# Surrogate-model predictions for real and hypothetical materials (not simulated directly)

- sodium scandium molybdenum oxide (NaScMo2O8) (P-3m1), La_Sc: ML-hybrid DFT (HSE06) (remark: further charges may be stable) (0/1+) donor level above the valence band 0.88 eV
- Mn<sub>3</sub>Tl<sub>6</sub>In<sub>2</sub>Br<sub>6</sub>O<sub>2</sub>F<sub>14</sub> (P-1, #2): ML-DFT (r2SCAN) effective mass of electrons 4.3 m_0